Estimates from a network trained on simulations for real and hypothetical materials (not first-principles results).

Be2CeSnN4 (P2/m) / ML-r2SCAN / effective mass of electrons: 7.7 mₑ
C14H10F2N2O (P-1) / ML-r2SCAN+rVV10 / effective mass of electrons: 6.6 mₑ
Si3P9H12Se8N4 (P-1) / ML-r2SCAN+rVV10 / effective mass of electrons: 1.71 mₑ
Ca2LiNpO6 (C2/m) / ML-r2SCAN / effective mass of electrons: 22.6 mₑ
S10H18ClPO3 (P-62m) / ML-r2SCAN+rVV10 / effective mass of electrons: 2.54 mₑ
KAgMgS2 (P2/c) / ML-r2SCAN+rVV10 / effective mass of electrons: 0.42 mₑ
CsMo3O8 (P-3m1) / ML-r2SCAN+U / effective mass of electrons: 3.0 mₑ
Ta9Al2Zn6Ga3N24 (Pmn2_1) / ML-r2SCAN / effective mass of electrons: 0.85 mₑ
Sm3SiAlS7 (P1) / ML-r2SCAN / effective mass of electrons: 1.05 mₑ
CdCrF5 (P2_12_12_1) / ML-r2SCAN+U / effective mass of electrons: 2.10 mₑ
C5H13NO (P2_1/c) / ML-r2SCAN / effective mass of electrons: 1.92 mₑ
Na2CeSbSe4 (P2/m) / ML-r2SCAN / effective mass of electrons: 0.40 mₑ
Zr2HgPbO7 (Cm) / ML-r2SCAN / effective mass of electrons: 0.42 mₑ
Sr6Bi2PSb (P2_1/c) / ML-r2SCAN+rVV10 / effective mass of electrons: 0.167 mₑ
AlCsWO2F4 (P4/nmm) / ML-r2SCAN / effective mass of electrons: 5.8 mₑ
LuRhBr6 (R-3) / ML-r2SCAN / effective mass of electrons: 1.96 mₑ
Ni5Rh2O8 (Immm) / ML-r2SCAN+U / effective mass of electrons: 1.04 mₑ
KMoOCl4 (I4/mmm) / ML-r2SCAN+U / effective mass of electrons: 5.7 mₑ
HfTcNi2Sb2O11 (P1) / ML-r2SCAN / effective mass of electrons: 3.5 mₑ
Cd2InAlCl4 (Cm) / ML-r2SCAN+rVV10 / effective mass of electrons: 0.43 mₑ
HgBe3O4 (Cm) / ML-r2SCAN+rVV10 / effective mass of electrons: 0.44 mₑ
CNSOF5 (P-1) / ML-r2SCAN / effective mass of electrons: 11.1 mₑ
S13H12BF2N3 (P-1) / ML-r2SCAN+rVV10 / effective mass of electrons: 4.8 mₑ
manganese(III) arsenate (C222_1) / ML-r2SCAN+U / effective mass of electrons: 1.66 mₑ